Surrogate-model predictions

zinc-blende InP (F-43m), Ga on P's site next to S on P's site / ML-HSE06 (remark: shallow levels aren't counted) / position of the +2/+1 level above the VBM: 0.26 eV
rutile TiO2, complex of As at an O site and F on the O site / ML-predicted HSE06 (remark: shallow levels aren't counted) / +6/+4 level relative to the VBM: 1.76 eV
BN (F-43m), C on N's site next to Si on B's site / ML-predicted HSE06 (remark: shallow levels aren't counted) / +1/0 charge-state transition energy above the VBM: 0.26 eV
α-quartz SiO2 (P3221), F_i defect paired with Re at a site normally held by Si at nearest-neighbour distance / surrogate HSE06 (remark: shallow levels aren't counted) / position of the 0/-1 level above the VBM: 5.53 eV
Hf0.5Zr0.5O2 in hafnia's polar orthorhombic form, with Hf and Zr in alternate (001) planes, substitutional Mg on the Hf site paired with the H_i defect at nearest-neighbour distance / estimated HSE06 (remark: shallow levels aren't counted) / transition level for +2/+1 relative to the VBM: 0.51 eV
4H-SiC, Au_C-Mg_Si pair / ML-estimated HSE06 (remark: shallow levels aren't counted) / 0/-1 level relative to the VBM: 1.25 eV
Ge-I, Bi substituting for Ge next to an extra, interstitial Cr atom / ML-HSE06 (remark: shallow levels aren't counted) / thermodynamic +1/0 level above the valence band: 0.74 eV
m-HfO2, Ta on the Hf sublattice next to the Li_i defect / estimated HSE06 (remark: shallow levels aren't counted) / transition level above valence band (+2/+1): 4.24 eV
rutile SnO2, Na on Sn's site next to Nb on Sn's site / ML-HSE06 (remark: shallow levels aren't counted) / E(-1/-2) − E_VBM: 1.29 eV
cubic BAs (F-43m), 1NN complex of an extra N atom between lattice sites with an extra H atom between lattice sites / ML-HSE06 (remark: shallow levels aren't counted) / transition level for 0/-1 relative to the VBM: 1.81 eV
rutile GeO2 (P42/mnm), substitutional Mg on the Ge sublattice next to Zr substituting for Ge / estimated HSE06 (remark: shallow levels aren't counted) / position of the +1/0 level above the VBM: 0.13 eV
bixbyite In2O3 (Ia-3), substitutional sodium on the indium sublattice next to a phosphorus atom occupying an oxygen site / ML-predicted HSE06 (remark: shallow levels aren't counted) / +4/+3 charge-state transition energy above the VBM: 1.37 eV
alpha-Al2O3 (R-3c), nearest-neighbor pair of iron substituting for aluminum and carbon on the oxygen site / estimated HSE06 (remark: shallow levels aren't counted) / +3/+2 ionization level above the VBM: 2.16 eV
monoclinic ZrO2, Na on Zr's site next to Sc on Zr's site / estimated HSE06 (remark: shallow levels aren't counted) / transition level above valence band (-1/-2): 1.22 eV
orthorhombic Si2N2O, Ga_N-H_i complex / ML-predicted HSE06 (remark: shallow levels aren't counted) / ε(0/-1) referenced to the valence band edge: 3.97 eV
zinc-blende GaSb, Se_Sb-V_Sb pair / ML-HSE06 (remark: shallow levels aren't counted) / location of ε(+2/0) above the valence band edge: 0.13 eV
zinc-blende GaAs (F-43m), vacancy left by a missing Ga atom and one Cl atom in an interstitial position on neighbouring sites / ML-predicted HSE06 (remark: shallow levels aren't counted) / energy of the 0/-1 transition above the valence band top: 0.34 eV
diamond, nearest-neighbour pair of a single H interstitial and a single Fe interstitial / estimated HSE06 (remark: shallow levels aren't counted) / ε(0/-1) above the valence band maximum: 5.14 eV
HfSiO4 (I41/amd), iron on the silicon site next to a vacant oxygen site / ML-predicted HSE06 (remark: shallow levels aren't counted) / transition level for 0/-1 relative to the VBM: 4.29 eV
zinc-blende ZnS, As-on-S substitution directly beside the N_S substitutional defect / surrogate HSE06 (remark: shallow levels aren't counted) / 0/-1 level relative to the VBM: 1.23 eV
CuAu-type InGaAs2, nearest-neighbour configuration of one Hf atom in place of a host In atom and the H interstitial, an ordered alloy / surrogate HSE06 (remark: shallow levels aren't counted) / +2/0 thermodynamic level (from VBM): 0.48 eV
SiGe, ordered as zinc blende (the real alloy is random), Sn on Ge's site next to a vacancy of Ge / ML-predicted HSE06 (remark: shallow levels aren't counted) / -1/-2 level relative to the VBM: 0.72 eV
silicon, In on Si's site next to Zn on Si's site / surrogate HSE06 (remark: shallow levels aren't counted) / transition level for 0/-1 relative to the VBM: 0.51 eV
zinc-blende AlAs, Mn in place of one Al atom paired with Zn on the Al site / ML-predicted HSE06 (remark: shallow levels aren't counted) / transition level above valence band (0/-1): 0.58 eV
β-Si3N4, Be on Si's site next to O on N's site / estimated HSE06 (remark: shallow levels aren't counted) / transition level above valence band (0/-1): 0.53 eV
wurtzite GaN (P63mc), complex of substitutional Ti on the Ga site and Si on the Ga sublattice at nearest-neighbour separation / ML-HSE06 (remark: shallow levels aren't counted) / transition level above valence band (+2/+1): 2.35 eV
β-Ga2O3, single Zn atom replacing Ga paired with substitutional La on the Ga site at nearest-neighbour distance / ML-estimated HSE06 (remark: shallow levels aren't counted) / 0/-1 level relative to the VBM: 1.19 eV
2H-WSe2 (P63/mmc), interstitial Fe next to interstitial Li / ML-predicted HSE06 (remark: shallow levels aren't counted) / position of the +2/+1 level above the VBM: 0.89 eV
fluorite CeO2, first-neighbour pair formed by substitutional Na on the Ce site and As at a site normally held by O / ML-predicted HSE06 (remark: shallow levels aren't counted) / transition level above valence band (0/-2): 2.4 eV
2H-MoS2, Cl on S's site next to F on S's site / surrogate HSE06 (remark: shallow levels aren't counted) / +1/0 level, VBM-referenced: 0.62 eV